Surrogate-model predictions for real and hypothetical materials (not simulated directly)

ML-DFT-PBEsol gives hexagonal scandium zirconium iridium antimonide Sc$_{3}$Zr$_{3}$IrSb$_{2}$ (P$\bar{6}$2m) a bulk modulus K of 104 GPa.